Surrogate-model predictions for real and hypothetical materials (not first-principles results)

[ML-r2SCAN+rVV10] TaN(100)/ML ZrS3 junction: unrelaxed W_sep = 3.92 J/m²
[ML-r2SCAN+rVV10] monolayer Bi2Te3 on TiS2: unrelaxed W_sep = 0.26 J/m²
[ML-r2SCAN+rVV10] In(101)/ML ZrS3 junction: unrelaxed W_sep = 0.41 J/m²
[ML-r2SCAN+rVV10] monolayer ZrS2 on ZrTe2: unrelaxed W_sep = 0.24 J/m²
[ML-r2SCAN+rVV10] VTe2/ML Bi2Te3 junction: unrelaxed W_sep = 0.26 J/m²
[ML-r2SCAN+rVV10] Cu3Au(111)/ML arsenene junction: unrelaxed W_sep = 1.07 J/m²
[ML-r2SCAN+rVV10] RhTe2/ML HfSe2 junction: unrelaxed W_sep = 0.28 J/m²
[ML-r2SCAN+rVV10] ZrC(100)/ML GeS junction: unrelaxed W_sep = 1.03 J/m²